Calculated results with some random noise added

compound & space group & system & theory & remark & result \\
\hline
diamond-cubic Ge & Fd-3m & C on Ge's site next to interstitial Li & approximate hybrid DFT (HSE06) & - & binding energy E_b (positive if bound) for Fermi level at the valence band maximum 0.03 eV \\
AlN & - & complex formed by hafnium incorporated on the aluminum sublattice and a missing nitrogen atom & approximate hybrid DFT (HSE06) & - & binding energy E_b (positive if bound) for Hf_Al^{0} + v_N^{2-} ⇌ (Hf_Al–v_N)^{2-} 3.32 eV \\
GaN & - & complex formed by manganese incorporated on the gallium sublattice and a missing nitrogen atom & approximate hybrid DFT (HSE06) & - & binding energy E_b (positive if bound) for Mn_Ga^{0} + v_N^{+} ⇌ (Mn_Ga–v_N)^{+} 0.54 eV \\
GaAs & - & complex formed by beryllium incorporated on the gallium sublattice and tin incorporated on the gallium sublattice & approximate hybrid DFT (HSE06) & - & binding energy E_b (positive if bound) for neutral pair from neutral constituents 1.6 eV \\
ordered Hf0.5Zr0.5O2 & Pc, no. 7 & complex formed by carbon incorporated on the oxygen sublattice and carbon incorporated on the oxygen sublattice, ordered alloy phase & approximate hybrid DFT (HSE06) & a level of C_O–C_O may be missing & binding energy E_b (positive if bound) for C_O^{2-} + C_O^{2-} ⇌ (C_O–C_O)^{4-} -0.2 eV \\
β-Si3N4 & - & complex formed by carbon incorporated on the nitrogen sublattice and germanium incorporated on the silicon sublattice & approximate hybrid DFT (HSE06) & - & binding energy E_b (positive if bound) for C_N^{0} + Ge_Si^{0} ⇌ (C_N–Ge_Si)^{0} 0.04 eV \\
diamond cubic Si & Fd-3m & In on Si's site next to interstitial Cu & approximate hybrid DFT (HSE06) & - & binding energy E_b (positive if bound) for Fermi level in the middle of the gap 0.63 eV \\
monoclinic HfO2 & - & complex formed by yttrium incorporated on the hafnium sublattice and the copper interstitial & approximate hybrid DFT (HSE06) & - & binding energy E_b (positive if bound) for Y_Hf^{-} + Cu_i^{+} ⇌ (Y_Hf–Cu_i)^{0} 0.41 eV \\
alpha-quartz SiO2 & - & complex formed by aluminum incorporated on the silicon sublattice and nitrogen incorporated on the oxygen sublattice & approximate hybrid DFT (HSE06) & - & binding energy E_b (positive if bound) for Al_Si^{0} + N_O^{0} ⇌ (Al_Si–N_O)^{0} 1.8 eV \\
hexagonal La2O3 & P-3m1, no. 164 & complex formed by yttrium incorporated on the lanthanum sublattice and a missing oxygen atom & approximate hybrid DFT (HSE06) & - & binding energy E_b (positive if bound) for Y_La^{0} + v_O^{2-} ⇌ (Y_La–v_O)^{2-} 0.24 eV \\
zinc-blende InP & F-43m & interstitial H next to interstitial H & approximate hybrid DFT (HSE06) & - & binding energy E_b (positive if bound) for H_i^{+} + H_i^{+} ⇌ (H_i–H_i)^{2+} -0.18 eV \\
hafnon (HfSiO4) & - & complex formed by lanthanum incorporated on the hafnium sublattice and a missing oxygen atom & approximate hybrid DFT (HSE06) & - & binding energy E_b (positive if bound) for La_Hf^{-} + v_O^{2+} ⇌ (La_Hf–v_O)^{+} 0.97 eV \\
4H-SiC & P63mc & As on Si's site next to P on C's site & approximate hybrid DFT (HSE06) & As_Si–P_C(+2) can rearrange into a lower defect & binding energy E_b (positive if bound) for As_Si^{+} + P_C^{+} ⇌ (As_Si–P_C)^{2+} -0.27 eV \\
θ-Al2O3 & C2/m, no. 12 & complex formed by fluorine incorporated on the oxygen sublattice and fluorine incorporated on the oxygen sublattice & approximate hybrid DFT (HSE06) & - & binding energy E_b (positive if bound) for Fermi level at the conduction band minimum 0.95 eV \\